Neural-network predictions (not simulated directly).

E-Al18Cr2Mg3, neutral Cr vacancy (VCr), μ_Cr at the Cr-rich limit by ML-DFT-r2SCAN -> defect formation energy 1.53 eV